Surrogate-model predictions

Task: estimate the ML-estimated HSE06 result for the nearest-neighbour pair of C on the O sublattice and As occupying one O site in litharge-type SnO.
Answer: fixed-charge binding energy for As_O(-1) + C_O(+4) + 2 h⁺ → As_O–C_O(+5) 1.93 eV

Task: estimate the ML-estimated HSE06 result for W on Hf's site next to interstitial Be in monoclinic HfO2 (P21/c).
Answer: pair binding energy at total charge -3 1.05 eV

Q: What does ML-HSE06 give for a nearest-neighbor pair of interstitial Zn and substitutional Ca on the Zn sublattice in wurtzite ZnO?
A: The binding energy (positive if they attract) (Fermi level at mid-gap) is 0.46 eV.

Task: estimate the ML-predicted HSE06 result for a complex of arsenic replacing a sulfur atom and a tantalum atom occupying a molybdenum site in bulk 2H-MoS2.
Answer: Fermi-level-dependent binding energy at mid-gap -0.46 eV

Task: estimate the ML-estimated HSE06 result for the Li_Ga-Ni_i complex in β-Ga2O3.
Answer: neutral complex dissociation energy 5.77 eV

Q: What does ML-predicted HSE06 give for P replacing a N atom next to substitutional Ti on the Si sublattice in β-Si3N4 (P63/m)?
A: The binding energy evaluated at mid-gap is 0.15 eV.

Q: What does ML-HSE06 give for Si in place of one N atom paired with a C interstitial in cubic BN?
A: The binding energy (Fermi level at the valence band's top) is 1.4 eV.

Task: estimate the ML-estimated HSE06 result for Sn on Zn's site next to a vacancy of Se in zinc-blende ZnSe.
Answer: binding energy (positive if they attract) (Sn_Zn(+2) + v_Se(0) → Sn_Zn–v_Se(+2)) 1.25 eV